Predictions of a model fitted to DFT for known or invented materials:

With ML-r2SCAN+rVV10, we obtain for the NiTe2/single-layer BiOCl junction an unrelaxed interfacial cleavage energy of 0.23 J m-2.
With an ML model of the study of a defect (r2SCAN+rVV10, against HSE06's band edges), we obtain for interstitial H in Ag2Ga2TeS3 (space group C2) (remark: further charges may be stable) an energy of formation of the defect with the Fermi energy at the gap centre, in the growth limit that favours it of 1.38 eV.
Calculations on tetragonal double perovskite NbFeSr2O6 with ML-hybrid DFT (HSE06) yield an electronic part of the relative permittivity (ε_el) of 4.74.
Calculations on a (10-10)-oriented CdZn2Se3 surface (space group P6_422) (from the bulk band edges) with ML-hybrid DFT (HSE06) yield an E_vac − E_VBM of 6.09 eV.
Calculations on As migration by the vacancy mechanism in AlZn3B3As6Se6 (space group I-42d) (path: the easiest) with ML-r2SCAN on a learned potential's paths yield an E_mig of 1.28 eV.
With ML-r2SCAN+rVV10 with HSE06 band edges, we obtain for Pm-3m K3AuO(100) on P-3m1 La2O3(01-11) a valence band offset E_v(film) − E_v(substrate) of 1.86 eV.
With ML-r2SCAN+rVV10 with HSE06 band edges, we obtain for an Al3Sc(111)/Hf-terminated SrHfO3(101) stack a Schottky barrier Φ_n of 2.01 eV.
With ML-DFT-PBEsol, we obtain for BeCaBCN (space group Fmmm) an ε_s of 16.3.
With ML-DFT (r2SCAN), we obtain for Ga3ScO6 (space group P2/m) an average linear thermal expansion coefficient at room temperature of 5.1 10⁻⁶/K.
Calculations on a (100)-oriented WLaAcO6 surface (space group P-1) (from the bulk band edges) with ML-hybrid DFT (HSE06) yield an E_vac − E_VBM of 6.76 eV.
Calculations on Ge with an amorphous Ti0.9Si0.1O2 overlayer with ML-r2SCAN with hybrid band edges (remark: a learned potential made the glass; this method failed a lab check) yield an electron tunneling barrier of 1.24 eV.
Calculations on SnCr8Cu7O32 (space group P-1) with ML-r2SCAN+U yield a Drude plasma frequency of 0.47 eV.